Within ML-DFT (r2SCAN), a neutral N vacancy (V_{N}) in Hf4LuN6 in Cmcm (N-rich chemical potentials) is found to have a formation energy E_f of 3.95 eV.
Within ML-r2SCAN+rVV10, a neutral Te vacancy (V_{Te}) in Sr4NdAsTe4 in P42/m (Te-rich chemical potentials) is found to have a formation energy E_f of 4.37 eV.
Within ML-DFT (r2SCAN), a neutral O vacancy (Vac_{O}) in Mg2V2O7 in C2/m (O-rich chemical potentials) is found to have a formation energy E_f of 3.75 eV.
A neutral N vacancy (V_{N}) in Ti3InN in Pm-3m (N-rich chemical potentials) was studied in ML-DFT (r2SCAN), where its formation energy E_f equals 4.19 eV.
Within ML-DFT (r2SCAN), a neutral O vacancy in Bi3AsO3 in R3m (O-rich) is found to have a formation energy E_f of 2.72 eV.
A neutral Bi vacancy in CsHgBi in P21/m (Bi-rich) was studied in ML-DFT (r2SCAN), where its formation energy E_f equals 1.12 eV.
A neutral Li vacancy (V_{Li}) in LiGePS in R3m (Li-rich chemical potentials) was studied in ML-DFT (r2SCAN), where its formation energy E_f equals 2.75 eV.
A neutral O vacancy (V_{O}) in WSiO5 in Pnma (O-rich chemical potentials) was studied in ML-DFT (r2SCAN), where its formation energy E_f equals 4.47 eV.
Within ML-DFT (r2SCAN), a neutral Si vacancy (V_{Si}) in ZrWSi in Pnma (Si-rich chemical potentials) is found to have a formation energy E_f of 4.07 eV.
A neutral O vacancy (V_{O}) in Sn4O(SbO4)2 in Pmmn (O-rich chemical potentials) was studied in ML-DFT (r2SCAN), where its formation energy E_f equals 3.19 eV.
A neutral Ba vacancy in Ba2Pd2Bi in Immm (Ba-rich) was studied in ML-DFT (r2SCAN), where its formation energy E_f equals 2.45 eV.
A neutral Te vacancy in Zr2Te in Pnnm (Te-rich) was studied in ML-DFT (r2SCAN), where its formation energy E_f equals 4.23 eV.
Within ML-DFT (r2SCAN), a neutral Ga vacancy (V_{Ga}) in Sc4PdGa12 in Im-3m (Ga-rich chemical potentials) is found to have a formation energy E_f of 0.70 eV.
A neutral N vacancy (Vac_{N}) in Mn4V4MoN9 in P4mm (N-rich chemical potentials) was studied in ML-DFT (r2SCAN), where its formation energy E_f equals 0.60 eV.
Within ML-r2SCAN+rVV10, a neutral Pd vacancy (V_{Pd}) in Zr4Ta3As2Pd6Se8 in P-31m (Pd-rich chemical potentials) is found to have a formation energy E_f of 0.72 eV.
A neutral S vacancy (V_{S}) in MnFeS2 in P-4m2 (S-rich chemical potentials) was studied in ML-DFT (r2SCAN), where its formation energy E_f equals 3.70 eV.
Within ML-DFT (r2SCAN), a neutral In vacancy (V_{In}) in K2InP2S7 in C2/m (In-rich chemical potentials) is found to have a formation energy E_f of 3.85 eV.
A neutral O vacancy (V_{O}) in Ca3IrO6 in R3 (O-rich chemical potentials) was studied in ML-DFT (r2SCAN), where its formation energy E_f equals 3.36 eV.
A neutral Au vacancy (V_{Au}) in MnAg2Au9 in P4/mmm (Au-rich chemical potentials) was studied in ML-DFT (r2SCAN), where its formation energy E_f equals 0.55 eV.
Within ML-DFT (r2SCAN), a neutral Ni vacancy (V_{Ni}) in MoNiB in Pnma (Ni-rich chemical potentials) is found to have a formation energy E_f of 1.87 eV.
A neutral N vacancy in FeN in Pnma (N-rich) was studied in ML-DFT (r2SCAN), where its formation energy E_f equals 0.95 eV.
A neutral Nb vacancy (V_{Nb}) in Li5NbO5 in P-1 (Nb-rich chemical potentials) was studied in ML-DFT (r2SCAN), where its formation energy E_f equals 14.18 eV.
A neutral Fe vacancy (V_{Fe}) in Sc5Fe2In4 in Pbam (Fe-rich chemical potentials) was studied in ML-DFT (r2SCAN), where its formation energy E_f equals 0.50 eV.
Within ML-DFT (r2SCAN), a neutral Ti vacancy (V_{Ti}) in Ti6IrAs2 in P-62m (Ti-rich chemical potentials) is found to have a formation energy E_f of 2.11 eV.